Estimates, from a fitted model

# ML-estimated heat of formation [eV atom⁻¹]; ML-estimated maximum zone-centre phonon frequency [THz]
trigonal GST-427 is -0.20 5.2
F₈Sc₂Zn is -3.8 18
hafnium monosulfide [Cm, no. 8] is -1.6 9.2
platinum(II) bromide is -0.32 7.6
K₅Mn₂O₈Y is -2.2 21
SiAg2I6 is -0.37 11
Sn2N6 is 0.45 46
Mo₃Sb is -0.05 8.0